Rough figures, taken from calculations and perturbed at random.

System: As on N's site next to C on N's site in wurtzite GaN (P63mc); functional: approximate HSE06; E$_{CBM}$ - E(0/+1): 2.59 eV.
In the case of V$_\text{O}$-V$_\text{O}$ in cubic Y$_2$O$_3$, the E$_{CBM}$ - E(+1/+2) from approximate HSE06 is 1.75 eV.
For C$_\text{i}$-P$_\text{C}$ in 4H-SiC (remark: P_C–C_i(+3) has rearranged away from the named sites), approximate HSE06 gives the E$_{CBM}$ - E(+2/+3) as about 2.13 eV.
Turning to Si$_\text{N}$-Si$_\text{N}$ in beta-Si$_3$N$_4$ (P6$_3$/m), the approximate HSE06 E$_{CBM}$ - E(−2/0) amounts to 0.96 eV.
